ML-DFT-r2SCAN predicts that the (112) facet of FeNbPt$_{2}$ (I4/mmm) has a surface energy per unit area of 2.1 J/m2.
ML-DFT-r2SCAN predicts that the (112) facet of HfN$_{3}$Nb$_{2}$ (I4/mmm) has a surface energy per unit area of 1.7 J/m2.
ML-DFT-r2SCAN predicts that the (10-14) surface of Ti8Ni (R-3m) has a surface energy per unit area of 2.0 J/m2.
ML-DFT-r2SCAN gives the (130) surface of SrCaAu3 (Cmcm) a surface energy per unit area of 0.6 J/m2.
ML-DFT-r2SCAN gives the (10-17) surface of K2Y3BO4N2 (R-3m) a surface energy per unit area of 0.8 J/m2.
ML-DFT-r2SCAN predicts that the (010) surface of In3Te2O (Imm2) has a surface energy per unit area of 0.2 J/m2.
ML-r2SCAN+rVV10 predicts that the (100) facet of ordered In$_{0.875}$Al$_{0.125}$Sb (F$\bar{4}$3m) has a surface energy per unit area of 0.7 J/m2.
ML-DFT-r2SCAN gives the (011) facet of CaCl$_{3}$H$_{4}$N (Pmc2$_{1}$) a surface energy per unit area of 0.2 J/m2.